Surrogate-model predictions for real and hypothetical materials (not calculations):

Compound; Symmetry; System; Theory; Remark; (0/+) charge transition level above the VBM [eV]
HfNF; Imma; interstitial N; ML-HSE06; further charges may be stable; 1.15
Cu₃POSe₃; Cm; Eu replacing Cu; ML-DD-RSH-CAM; further charges may be stable; 1.83
Bi₂MgO₆ (bismuth magnesium oxide); P4₂/mnm; Li interstitial; ML-DD-RSH-CAM; further charges may be stable; 1.71
RaSr₂AlO₄F; I4/mcm; O vacancy defect; ML-HSE06; further charges may be stable; 3.34
Cu₂CdGeSe₃S; Cm; Ti replacing Cu; ML-r2SCAN with HSE06 band edges; further charges may be stable; 0.98
LiSm₂YTe₅ (lithium samarium yttrium telluride); Cmc2₁; Li antisite on the Y site; ML-HSE06; "further charges may be stable; 4f levels left out"; 0.03
BaBi₂B₄O₁₀; P2₁/c; F replacing O; ML-HSE06; further charges may be stable; 3.62
BaAlSnH; P3m1; H vacancy; ML-r2SCAN with HSE06 band edges; further charges may be stable; 0.59
ordered Mg₀.₅Cd₀.₅O; Cm; Cl replacing O; ML-r2SCAN with HSE06 band edges; further charges may be stable; 2.35
Sb₂TeS₂; R3m; Te antisite on the Sb site; ML-HSE06; further charges may be stable; 0.89
NbSiTeRuO10; P-1; O vacancy; ML-DD-RSH-CAM; further charges may be stable; 2.20
ordered Cd₀.₇₅Zn₀.₂₅S; P4̄3m; Gd replacing Zn; ML-HSE06; "further charges may be stable; 4f levels left out"; 2.35